Surrogate-model predictions

A nearest-neighbor pair of a manganese interstitial and titanium on the aluminum site in wurtzite AlN (P63mc) was studied in ML-HSE06, where its binding energy (positive if they attract) (Fermi level at mid-gap) equals 0.28 eV.

The Ag_Ga substitutional defect with one Mn atom in place of a host Ga atom as its nearest neighbour in wurtzite GaN was studied in ML-predicted HSE06, where its equilibrium binding energy at the conduction band's bottom equals -0.87 eV.

In on Hf's site next to P on O's site in monoclinic HfO2 (P21/c) was studied in ML-estimated HSE06, where its neutral binding energy equals 2.77 eV.

A complex of a single Ge atom replacing Ga and the Ti-on-Ga substitution at nearest-neighbour separation in zinc-blende GaP (F-43m) was studied in ML-estimated HSE06, where its energy lowering upon pairing, Ge_Ga(+1) + Ti_Ga(-1) → Ge_Ga–Ti_Ga(0) equals 0.39 eV.

Substitutional Y on the Si site next to one C atom in place of a host Si atom in α-quartz SiO2 was studied in estimated HSE06, where its complex binding energy, C_Si(+1) + Y_Si(+1) → C_Si–Y_Si(+2) equals 0.99 eV.

A complex of a Te_O substitution and substitutional Zr on the Ga sublattice in β-Ga2O3 was studied in ML-estimated HSE06, where its binding energy (positive if they attract) (Fermi level at mid-gap) equals -0.23 eV.

Within surrogate HSE06, N on O's site next to interstitial K in monoclinic ZrO2 is found to have a binding energy for E_F pinned at the conduction band's bottom of 0.19 eV.

A Nb_Si substitution paired with Zn at a Hf site in HfSiO4 (I41/amd) was studied in ML-predicted HSE06, where its binding energy of the pair in charge state 0 equals 0.93 eV.

Within surrogate HSE06, a F atom occupying an O site next to an extra, interstitial Mn atom in corundum (Al2O3) is found to have an equilibrium binding energy at the valence band's top of -1.37 eV.

Within surrogate HSE06, a single C interstitial immediately neighbouring Cu at an interstitial site in rutile (TiO2) is found to have a binding energy (positive if they attract) (C_i(+2) + Cu_i(+1) → C_i–Cu_i(+3)) of 0.44 eV.

Within ML-estimated HSE06, interstitial H adjacent to substitutional S on the O site in bixbyite In2O3 (Ia-3) is found to have a binding energy (positive if they attract) (between neutral defects) of 0.15 eV.